Estimates for ideal, clean interfaces

compound, functional, remark, result
Fd-3m LuIr2(100) on P21/m Zn3Mo2O9(001), surrogate r2SCAN+rVV10, this method failed a lab check: work of separation, separation work 2.1 J/m^2
PtGe2(110) (Pnnm)/Ta2B(211) (I4/mcm), surrogate r2SCAN+rVV10, -, separation work 3.02 J/m^2
LiH(100) (Fm-3m)/Sr3V2O8(0001) (R-3m), surrogate r2SCAN+rVV10, -, separation work 0.55 J/m^2
Ga(010) on top of TaSi2(10−11) (C40 structure), surrogate r2SCAN+rVV10, "this method has passed no lab check, and failed one on pairs that react", ideal work of separation (W_sep) 2.35 J/m^2